BiYAc<sub>6</sub>O<sub>12</sub> (R-3); ML-r²SCAN; static dielectric constant κ: 21.6
Ti<sub>4</sub>Mg<sub>8</sub>Si<sub>3</sub>GeN<sub>16</sub> (I-4); ML-r²SCAN; static dielectric constant κ: 10.3